ML estimates for possibly hypothetical materials (not calculations).

When the interface of InGaN (12.5% In) with ZnO on a (10−10) ZnO substrate is calculated with ML-HSE06 + spin-orbit coupling (remark: this method failed a lab check), the hole barrier from the first layer into the second is 0.05 eV. We ran ML-HSE06 + spin-orbit coupling on In0.9375Ga0.0625As/AlAs0.25Sb0.75 on Al0.75Ga0.25As(001) (remark: this method failed a lab check) and found that its hole barrier from the first layer into the second is -0.19 eV. When the interface of In0.6875Ga0.3125As0.875Sb0.125 with InAsP (31.25% P) on a (001) Al0.4375Ga0.5625Sb substrate is calculated with ML-HSE06 + spin-orbit coupling (remark: this method failed a lab check), the hole barrier from the first layer into the second is 0.24 eV. When the interface of GaPSb (6.25% Sb) with AlGaAs (18.75% Al) on a (001) GaAs0.9375Sb0.0625 substrate is calculated with ML-HSE06 + spin-orbit coupling (remark: this method failed a lab check), the hole barrier from the first layer into the second is -0.01 eV. We ran ML-HSE06 + spin-orbit coupling on the interface of CdS0.5625Se0.3125Te0.125 with InAlAs (6.25% In) on a (001) InP substrate (remark: this method failed a lab check) and found that its hole barrier from the first layer into the second is -0.49 eV. We ran ML-HSE06 + spin-orbit coupling on the interface of GaAsSb (56.25% Sb) with InAlAs (50% In) on a (001) InP substrate (remark: this method failed a lab check) and found that its hole barrier from the first layer into the second is 0.73 eV. When InAs0.6875P0.3125/InAs0.25P0.75 on GaSb(001) is calculated with ML-HSE06 + spin-orbit coupling (remark: this method failed a lab check), the hole barrier from the first layer into the second is 0.09 eV. When the interface of In0.8125Al0.125Ga0.0625As with ZnTe on a (001) GaSb substrate is calculated with ML-HSE06 + spin-orbit coupling (remark: this method failed a lab check), the hole barrier from the first layer into the second is 0.09 eV. When the interface of In0.125Ga0.875As0.125Sb0.875 with AlSb on a (001) InP substrate is calculated with ML-HSE06 + spin-orbit coupling (remark: this method failed a lab check), the hole barrier from the first layer into the second is 0.42 eV. When the interface of InGaP (31.25% In) with InAlP (25% In) on a (001) GaAs substrate is calculated with ML-HSE06 + spin-orbit coupling (remark: this method failed a lab check), the hole barrier from the first layer into the second is 0.40 eV. When the interface of GaAsP (18.75% P) with AlGaP (75% Al) on a (001) GaAs substrate is calculated with ML-HSE06 + spin-orbit coupling (remark: this method failed a lab check), the hole barrier from the first layer into the second is 0.70 eV. We ran ML-HSE06 + spin-orbit coupling on Al0.3125Ga0.6875N0.25Sb0.75/InAs0.8125P0.1875 on GaSb(001) (remark: this method failed a lab check) and found that its hole barrier from the first layer into the second is 0.42 eV. When the interface of GaAsSb (50% Sb) with InGaP (62.5% In) on a (001) AlAs0.75P0.25 substrate is calculated with ML-HSE06 + spin-orbit coupling (remark: this method failed a lab check), the hole barrier from the first layer into the second is 1.06 eV. We ran ML-HSE06 + spin-orbit coupling on the interface of InGaAs (37.5% In) with Al0.5625Ga0.4375As0.4375Sb0.5625 on a (001) In0.15Ga0.85As substrate (remark: this method failed a lab check) and found that its hole barrier from the first layer into the second is -0.33 eV. When the interface of In0.25Al0.75As0.75Sb0.25 with Cd0.3125Mg0.6875S0.3125Se0.6875 on a (001) AlAs substrate is calculated with ML-HSE06 + spin-orbit coupling (remark: this method failed a lab check), the hole barrier from the first layer into the second is 1.75 eV. We ran ML-HSE06 + spin-orbit coupling on the interface of InGaSb (62.5% In) with In0.625Al0.375As0.4375P0.5625 on a (001) InAs substrate (remark: this method failed a lab check) and found that its hole barrier from the first layer into the second is 1.01 eV. When Al0.0625Ga0.9375As/In0.625Ga0.375P on GaAs(001) is calculated with ML-HSE06 + spin-orbit coupling (remark: this method failed a lab check), the hole barrier from the first layer into the second is 0.38 eV. When Si0.0625Ge0.9375/AlAs on Si0.6875Ge0.3125(001) is calculated with ML-HSE06 + spin-orbit coupling (remark: this method failed a lab check), the hole barrier from the first layer into the second is 1.18 eV. We ran ML-HSE06 + spin-orbit coupling on the interface of SiSn (3.125% Sn) with Si0.71875Ge0.21875Sn0.0625 on a (110) Ge substrate (remark: this method failed a lab check) and found that its hole barrier from the first layer into the second is -0.13 eV. We ran ML-HSE06 + spin-orbit coupling on the interface of Si with GeSn (9.375% Sn) on a (001) Si substrate (remark: this method failed a lab check) and found that its hole barrier from the first layer into the second is -1.26 eV. When the interface of In0.1875Al0.1875Ga0.625As0.5Sb0.5 with In0.25Al0.75As0.25Sb0.75 on a (001) InP substrate is calculated with ML-HSE06 + spin-orbit coupling (remark: this method failed a lab check), the hole barrier from the first layer into the second is -0.06 eV. When the interface of ZnO with InAlN (12.5% In) on a (0001) GaN substrate is calculated with ML-HSE06 + spin-orbit coupling (remark: this method failed a lab check), the hole barrier from the first layer into the second is 0.52 eV. We ran ML-HSE06 + spin-orbit coupling on the interface of In0.5625Ga0.4375As0.9375P0.0625 with ZnMgSe (37.5% Zn) on a (001) InP substrate (remark: this method failed a lab check) and found that its hole barrier from the first layer into the second is 1.39 eV. When the interface of AlGaAs (75% Al) with In0.125Al0.875As0.4375Sb0.5625 on a (001) InP substrate is calculated with ML-HSE06 + spin-orbit coupling (remark: this method failed a lab check), the hole barrier from the first layer into the second is -0.40 eV.